## amorphous Ca–B–Te (83 at.% Ca, 6 at.% B and 11 at.% Te)
ML-DFT-r2SCAN results
remark: a learned potential made the glass
density: 2.1 g/cm³

## amorphous Fe75P16Co5Y4
ML-DFT-r2SCAN results
remark: a learned potential made the glass
density: 7.1 g/cm³

## amorphous Si-Ti-O (cation ratio Si:Ti = 87:13)
ML-r2SCAN+rVV10 results
remark: a learned potential made the glass
density: 2.3 g/cm³

## amorphous magnesium titanium oxide (Ti/(Mg+Ti) = 0.38)
ML-r2SCAN+rVV10 results
remark: a learned potential made the glass
density: 3.5 g/cm³

## amorphous Hf52Mo25La23 oxide
ML-r2SCAN+rVV10 results
remark: a learned potential made the glass
density: 7.4 g/cm³

## amorphous hafnium yttrium aluminum oxide (Y/(Hf+Y+Al) = 0.2, Al/(Hf+Y+Al) = 0.16)
ML-r2SCAN+rVV10 results
remark: a learned potential made the glass
density: 7.9 g/cm³

## amorphous Fe68B26Si6
ML-DFT-r2SCAN results
remark: a learned potential made the glass
density: 7.0 g/cm³

## amorphous SiBON (33.9 at.% Si, 1.4 at.% B, 54.4 at.% O and 10.4 at.% N)
ML-r2SCAN+rVV10 results
remark: a learned potential made the glass
density: 2.3 g/cm³

## amorphous Fe–Nb–Al–W (49 at.% Fe, 35 at.% Nb, 8 at.% Al and 8 at.% W)
ML-DFT-r2SCAN results
remark: a learned potential made the glass
density: 8.7 g/cm³

## amorphous La–Sb–Se (23 at.% La, 9 at.% Sb and 68 at.% Se)
ML-r2SCAN+rVV10 results
remark: a learned potential made the glass
density: 5.5 g/cm³

## amorphous tantalum zirconium aluminum oxide (Zr/(Ta+Zr+Al) = 0.23, Al/(Ta+Zr+Al) = 0.07)
ML-r2SCAN+rVV10 results
remark: a learned potential made the glass
density: 7.0 g/cm³

## amorphous YSiBON (26.6 at.% Y, 14 at.% Si, 4.5 at.% B, 15.9 at.% O and 39 at.% N)
ML-r2SCAN+rVV10 results
remark: a learned potential made the glass
density: 4.4 g/cm³

## amorphous silicon boron barium oxide (B/(Si+B+Ba) = 0.39, Ba/(Si+B+Ba) = 0.1)
ML-r2SCAN+rVV10 results
remark: a learned potential made the glass
density: 2.6 g/cm³

## amorphous Zr63Si20W12Hf5 oxide
ML-r2SCAN+rVV10 results
remark: a learned potential made the glass
density: 5.2 g/cm³

## amorphous Hf53Ga24Y23 oxide
ML-r2SCAN+rVV10 results
remark: a learned potential made the glass
density: 7.6 g/cm³

## amorphous silicon sodium calcium oxide (Na/(Si+Na+Ca) = 0.31, Ca/(Si+Na+Ca) = 0.12)
ML-r2SCAN+rVV10 results
remark: a learned potential made the glass
density: 2.5 g/cm³